Calculated results with some random noise added

bcc Ta, migration of the Ag_Ta–V_Ta pair | approximate DFT (r2SCAN) | migration barrier for 3D diffusion: 0.87 eV
GaSb, migration of the Zn interstitial, net charge 0 | approximate DFT (r2SCAN) (remark: At the lowest form or the saddle a carrier is only weakly bound, and spreads over much of the supercell) | migration barrier for 3D diffusion: 1.78 eV
orthorhombic YF3, migration of the Co interstitial, net charge 0, unpaired electrons: 1 | approximate DFT (r2SCAN) | migration barrier E_m in the [0 1 0] direction: 0.16 eV
In2O3 [Ia-3], As migration by the interstitial mechanism, bixbyite, charge +5 | approximate DFT (r2SCAN) (remark: r2SCAN's barrier changed by -0.31 eV from the smaller supercell to the larger, so it may not be converged in the cell's size; In r2SCAN a form with the displaced host atom further from the guest, or the host further rearranged, lies up to 0.2 eV below the lowest compact form) | migration barrier for 3D diffusion: 1.05 eV
3C-SiC, migration of the Ca interstitial, doubly positive | approximate DFT (r2SCAN) | migration barrier for 3D diffusion: 1.43 eV
zinc-blende ZnS, migration of the Si_Zn–V_Zn pair, net charge 0 | approximate hybrid DFT (HSE06) | migration barrier for 3D diffusion: 1.97 eV
polar orthorhombic HfO2, migration of the Si_Hf–V_Hf pair, net charge -4 | approximate hybrid DFT (HSE06) | migration barrier E_m in the [1 0 0] direction: 3.63 eV
La2O3 [P-3m1], S migration by the vacancy mechanism, hexagonal, on O's site, paired with a vacancy of O, charge 0 | approximate DFT (r2SCAN) (remark: At the highest saddle the closed shell isn't the lowest electronic state; In r2SCAN a state with 2 unpaired electrons is lower at the lowest form or the saddle, and no path was calculated in it) | ΔE_m for migration in the (0 0 1) plane: 3.02 eV